Neural-network predictions for real and hypothetical materials

ML-HSE06 hybrid DFT run on Cu2PdPtS4 in P2/m finished: estimated energy band gap = 0.04 eV
ML-DFT (PBEsol) run on cesium barium chromium hydride CsBaCrH₆ in P3m1, (011̄2) face finished: ionization potential (IP) = 3.82 eV